Learned estimates of DFT results for materials that may not exist

ML-r2SCAN meta-GGA gives tetragonal Co-Mg compound Co3Mg4 [I4/mmm] a resistivity–mean free path product (ρλ) of 13.5 ×10⁻¹⁶ Ω m².